{"formula": "Au3Ca on top of Al2O3", "xc": "ML-DFT-r2SCAN", "remark": "a learned potential made the glass; this method failed a lab check", "effective gate work function φ_m,eff [eV]": 3.75}
{"formula": "non-crystalline Si0.57La0.43O1.25N0.35", "xc": "ML-DFT-HSE06", "remark": "a learned potential made the glass", "estimated bandgap with tail states [eV]": 4.50}
{"formula": "YGa3N4", "sg": "Pmn2_1, #31", "case": "Li interstitial", "xc": "ML-r²SCAN with HSE06 band edges", "remark": "further charges may be stable", "(+/0) CTL above the VBM [eV]": 2.98}
{"formula": "non-crystalline In2O3-ZnO-Al2O3 (molar ratio 47.6:38.7:13.7)", "xc": "ML-r²SCAN+rVV10", "remark": "a learned potential made the glass", "Young modulus [GPa]": 108}
{"formula": "Sr4Li3Pr4IrO18", "sg": "Cmmm, #65", "case": "O vacancy hopping, ion charge: -2, path: the easiest", "xc": "ML-r²SCAN on a learned potential's paths", "migration barrier E_m [eV]": 0.94}
{"formula": "non-crystalline Al0.39Hf0.31Mg0.22Sr0.08O1.37N0.09", "xc": "ML-r²SCAN+rVV10", "remark": "a learned potential made the glass", "ΔE_f [eV/atom]": -3.23}
{"formula": "LiAl5S8", "sg": "F-43m, #216", "xc": "ML-DFT-r2SCAN", "optical dielectric constant": 5.37}
{"formula": "largely disordered Tc3Pb on top of Al2O3, with 4.5 O/nm² at the interface", "xc": "ML-DFT-r2SCAN", "remark": "a learned potential made the glass; this method failed a lab check", "effective gate work function φ_m,eff [eV]": 5.05}
{"formula": "Bi2SeSI2", "sg": "Pm, #6", "xc": "ML-r²SCAN+rVV10", "effective mass of electrons [m_e]": 0.33}
{"formula": "SrGeTeO6", "sg": "P-6c2", "case": "neutral Ge vacancy, Ge-rich", "xc": "ML-DFT-r2SCAN", "E_f [eV]": 10.65}
{"formula": "Sr2CuF6", "sg": "Cmce, #64", "case": "(001) surface plane, from the bulk band edges", "xc": "ML-DFT-HSE06", "ionization energy [eV]": 8.72}
{"formula": "Er2Ru2O7", "sg": "Fd-3m", "xc": "ML-r²SCAN, quasi-harmonic to first order", "α_V/3 at 300 K (r2SCAN) [×10⁻⁶ K⁻¹]": 7.8}